Estimated by a model fitted to DFT

compound  functional  remark  ideal work of separation (W_sep) [J m⁻²]
RuGe (100) covered by ZrS (001)  ML-predicted r2SCAN+rVV10  this method failed a lab check: work of separation  1.5
TiSi₂ (010) [Cmcm] covered by Rh₂P (100)  ML-predicted r2SCAN+rVV10  -  5.3
La₂O₂Se (0001) covered by TiSi₂ (010) [Fddd]  ML-predicted r2SCAN+rVV10  this method failed a lab check: work of separation  1.2
Pnnm Zr2Se(110) on I-42d CuInSe2(110)  ML-predicted r2SCAN+rVV10  this method failed a lab check: work of separation  2.2